Estimates from a network trained on simulations for known or invented materials.

At the ML-DFT (r2SCAN) level, YAg3Sc2S6 [C2/m] shows an estimated E_g of 1.83 eV.
At the ML-r²SCAN+rVV10 level, Sr2Ho2Al4GaIr2 [Cm] (remark: 4f levels left out) shows an estimated E_g of 0.00 eV.
According to ML-DFT (r2SCAN), KBiTa4O4F16 [Pnn2] has an estimated E_g of 5.13 eV.
At the ML-r²SCAN+rVV10 level, Mg2ICl3 [C2/m] shows an estimated E_g of 4.80 eV.
According to ML-DFT (r2SCAN), Pd6Pt2Ga [C2/m] has an estimated E_g of 0.00 eV.
At the ML-DFT (r2SCAN) level, Au8NbO4(SbO4)7 [C2] shows an estimated E_g of 1.69 eV.
At the ML-DFT (r2SCAN) level, Li2TlAgF6 [R3] shows an estimated E_g of 1.37 eV.
At the ML-DFT (r2SCAN) level, Pb2SnGeS5 [Cmc21] shows an estimated E_g of 0.86 eV.